Compound; Symmetry; Method; σ_abs/V for a small spherical nanoparticle in water at λ = 700–1350 nm [μm²/μm³]
La8NiAl2; No. 12; ML-r2SCAN; 3.89
CrCoSi; No. 62; ML-r2SCAN; 3.07
Sr3Au2Zn4; No. 12; ML-r2SCAN; 6.27
Y2AuB2; Cmmm; ML-r2SCAN; 9.0
LaCu2Li3; No. 123; ML-r2SCAN; 3.90
Ru2Cu; No. 194; ML-r2SCAN; 2.27
ordered Zr0.5Ti0.5Ta7; No. 65; ML-r2SCAN; 3.32
Ta8TiNiWC; No. 1; ML-r2SCAN; 4.06
Sc2NbGeN; No. 123; ML-r2SCAN; 5.77
InPtBN; P4/nmm; ML-r2SCAN; 9.8
CaRh5Si4; Ccc2; ML-r2SCAN; 5.23
Na4Mg4Pb3; No. 47; ML-r2SCAN; 2.46